Approximate values: calculated results with some random noise added.

Applied to orthorhombic Sb2Se3 (101) with a tetragonal Bi2O2Se (103) overlayer, approximate r2SCAN+rVV10 with HSE06 band edges gives the valence band offset ΔEv (positive if lower in Sb2Se3) as -0.48 eV.
In the case of I4/mmm Bi2O2Se(103) on F-43m CuBr(110), the valence band offset ΔEv (positive if lower in CuBr) from approximate r2SCAN+rVV10 with HSE06 band edges is about -0.47 eV.
With the approximate r2SCAN+rVV10 with HSE06 band edges functional, the valence band offset ΔEv (positive if lower in Ga2AsP) for tetragonal Ga2AsP (100) [zincblende (110)] with a cubic CeO2 (110) overlayer works out to about -2.78 eV.
For rhombohedral AlF3 (01-12) with a cubic BAs (110) overlayer, approximate r2SCAN+rVV10 with HSE06 band edges gives the valence band offset ΔEv (positive if lower in AlF3) as about 7.4 eV.
The approximate r2SCAN+rVV10 with HSE06 band edges functional places the valence band offset ΔEv (positive if lower in MoS2) for hexagonal MoS2 (0001) with a cubic BP (111)B overlayer at about 0.45 eV.
If approximate r2SCAN+rVV10 with HSE06 band edges is used for orthorhombic NdBO3 (011) with an orthorhombic BiNbO4 (010) overlayer (remark: 4f levels left out), the resulting valence band offset ΔEv (positive if lower in NdBO3) is 0.84 eV.
The approximate r2SCAN+rVV10 with HSE06 band edges valence band offset ΔEv (positive if lower in BaMg2As2) for trigonal BaMg2As2 (0001) with a tetragonal Cu2HgGeS4 (001) overlayer is -0.03 eV.
